Surrogate-model predictions

Compound; Space group; Case; Method; Migration barrier [eV]
cuprous oxide; Pn-3m; migration of the Ti interstitial, cuprite, q = 0; surrogate r2SCAN; 0.63
ZrSiO4; I41/amd; Pd migration by the interstitial mechanism, zircon-type, charge +2; ML-r2SCAN; 0.79
hafnium oxide; Pca2_1; diffusion of O-site As via O vacancies, polar orthorhombic, q = -1; surrogate r2SCAN; 3.04
gallium antimonide; F-43m; migration of the Ta interstitial, zinc-blende, q = +2; surrogate r2SCAN; 1.51
Ga2O3; C2/m; Si migration by the interstitial mechanism, β-phase, charge 0; estimated HSE06; 0.62
indium oxide; Ia-3; migration of the Mo interstitial, bixbyite, q = +1; ML-predicted r2SCAN; 1.36
titanium dioxide; P4_2/mnm; diffusion of O-site P via O vacancies, rutile, q = -1; estimated r2SCAN; 2.5
yttrium oxide; Ia-3; migration of the Sr interstitial, bixbyite, q = +2; ML-predicted HSE06; 1.83